# A fitted model's guesses for materials that may not exist

ML-r²SCAN predicts that trigonal SnK2Si6O12N2 [P-3] (at 300 K) has a median mean free path Λ of thermal energy carriers of 8.2 nm.